Neural-network predictions.

ML-r2SCAN meta-GGA gives Sc$_3$LaAl$_3$Sn$_2$ (space group P$\bar{6}$2m, #189) a density of states at the Fermi level of 0.543 per eV per atom.